Please note that all values here are machine-learned estimates of the indicated method's results, not actual calculations or measurements. Some random noise has been added.

The ML-predicted HSE data give the binding energy (positive if they attract) (between neutral defects) for Be on Si's site next to Be on Si's site in zinc-blende SiGe (F-43m, an ordered alloy) as about 0.48 eV.
The table lists the ML-predicted HSE binding energy of the complex (neutral defects, positive = bound) for a complex of a nickel substitutional and a chlorine substitutional (Ni_Ge–Cl_Ge) in diamond-cubic germanium as 1.4 eV.
Question: For the sodium-niobium pair (Na_i–Nb_i) in zinc-blende SiGe (alloy in an ordered configuration), what is the binding energy of the complex (neutral pair from neutral constituents, positive = bound) in ML-predicted HSE? Answer: 0.8 eV.
For a bromine–barium defect pair (Br(Si)–Ba(Ge)) in zinc-blende Si0.5Ge0.5 (compositionally ordered alloy), the binding energy of the complex (neutral defects, energy released on pairing) at the ML-predicted HSE level of theory is about 3.8 eV.
Modelling interstitial C added to a monovacancy with one N substituted in its first shell in diamond cubic silicon (remark: all defects neutral) with ML-predicted HSE, one finds that the interstitial-to-cluster binding energy is about 4.81 eV.
When the (Mn<sub>Si</sub>–Br<sub>Ge</sub>) defect complex in zinc-blende Si<sub>0.5</sub>Ge<sub>0.5</sub> (F-43m, #216, alloy in an ordered configuration) is treated with ML-predicted HSE, the binding energy (positive if they attract) (between neutral defects) is 2.40 eV.
Our ML-predicted HSE estimate of the pair binding energy (positive = bound) for neutral defects for Au on a lattice site next to H on a lattice site in Ge (germanium) is 1.0 eV.
In the ML-predicted HSE description of a complex of an interstitial Ti atom and a substitutional B impurity (Ti_i–B_Si) in diamond cubic Si, the association energy (energy released on pairing) for neutral defects is about 2.0 eV.
Based on ML-predicted HSE, the interstitial binding energy (relative to the existing neutral cluster and a distant neutral interstitial, positive if bound) for the defect in diamond cubic Si (Fd-3m) made by adding interstitial Zr to the vacancy-centred Se4V cluster is estimated at 1.29 eV.
For reference, the ML-predicted HSE pairing energy (neutral pair from neutral constituents, isolated defects minus complex) for the C(i)–Zr(Si) pair in Si (elemental silicon) is about 1.82 eV.
For the binding energy of the added interstitial of a single Na interstitial attached to a monovacancy with one B substituted in its first shell in silicon (Si) (remark: all defects neutral), ML-predicted HSE yields 3.1 eV.
What does ML-predicted HSE give for the binding energy E$_{b}$ (> 0 is attractive) for neutral defects of a nearest-neighbor Li$_{\mathrm{Si}}$–Ti$_{\mathrm{Si}}$ pair in Si? 2.6 eV.
Note on a pair made of a substitutional B impurity at the Ge site and a substitutional Pd impurity at the Ge site (BGe–PdGe) in zinc blende Si0.5Ge0.5 (atomically ordered alloy): pair binding energy (positive if bound) for neutral pair from neutral constituents with ML-predicted HSE is 0.1 eV.
